Note: every value here is a machine-learned estimate of the named method's result; none was calculated or measured. Some random noise has been added.

For the defect binding energy (pair and separate parts all uncharged, positive means bound) for a defect pair in single-layer WSe₂ with an empty Se lattice site next to the nickel-on-W substitution, the estimated DFT-HSE06 value is 1.7 eV.
The entry for a vacancy of N next to interstitial Pt in wurtzite AlN (P63mc) records the estimated DFT-HSE06 binding energy (> 0 is attractive) for neutral defects as 6.85 eV.
With estimated DFT-HSE06, the binding energy for neutral defects (energy released on pairing) for the copper vacancy paired with copper-site platinum in Cu₂O (#224) is about 1.3 eV.
The binding energy (positive if they attract) (between neutral defects) obtained with estimated DFT-HSE06 for Fe on Hf's site next to In on Hf's site in HfO2 (Pca21) is 0.9 eV.
In the case of an Al monovacancy complexed with an Ag atom occupying an Al lattice site (VAl–AgAl) in corundum (alumina), the E_b for neutral pair from neutral constituents (positive = bound) from estimated DFT-HSE06 is 1.1 eV.
The estimated DFT-HSE06 prediction for the binding energy of the complex for neutral defects (energy released on pairing) of the Se(O)–Zn(Y) center in cubic Y2O3 is 1.7 eV.
When a complex of Zr-site Ag and Hf-site Sr in HZO (Pc, ordered alloy structure) is treated with estimated DFT-HSE06, the E_bind (> 0 is attractive) for neutral pair from neutral constituents is -0.18 eV.
For the complex binding energy (neutral pair from neutral constituents, energy cost of separating the pair) for the Cl_O–Nb_i center in hexagonal La2O3, the estimated DFT-HSE06 value is -1.08 eV.
The estimated DFT-HSE06 number for the pair binding energy (energy cost of separating the pair) for neutral defects of an O substitutional on C paired with Nb in an interstitial position in 4H-SiC (P63mc, No. 186) is 2.7 eV.
Within estimated DFT-HSE06, the E_b (energy released on pairing) for neutral pair from neutral constituents for the S-Ni pair (S_Se–Niᵢ) in 2H-WSe₂ comes to 0.7 eV.
For Sr on Zn's site next to interstitial Zn in wurtzite ZnO (P63mc), the association energy (neutral defects, energy released on pairing) at the estimated DFT-HSE06 level of theory is 0.4 eV.
In this work, the binding energy (positive if they attract) (between neutral defects) for the Hᵢ–Nᵢ pair in h-BN at the estimated DFT-HSE06 level is about 4.3 eV.
For reference, the estimated DFT-HSE06 binding energy (positive if they attract) (between neutral defects) for a defect pair of a La vacancy and a B interstitial in rhombohedral lanthanum aluminate is 8.0 eV.
With estimated DFT-HSE06, the pairing energy (isolated defects minus complex) for neutral defects for N on Te's site next to interstitial vanadium in ZnTe (F-43m) is about 3.4 eV.
For the product of an added fluorine atom on top of the layer falling into a vacant W site in single-layer WSe₂ (remark: all defects neutral), the estimated DFT-HSE06 pairwise binding energy is 1.8 eV.
